# ML estimates for possibly hypothetical materials

ML-r²SCAN with HSE06 band edges predicts that I_O in monoclinic C10H13N5OS (space group C2) (Δμ at the growth limit of lowest defect ΔHf) (remark: further charges may be stable) has a formation energy with Fermi level in mid gap of 2.6 eV. ML-DFT-r2SCAN predicts that K7SrAl8Si2NO19 (space group P-1) has a mean electron effective mass of 0.5 electron masses.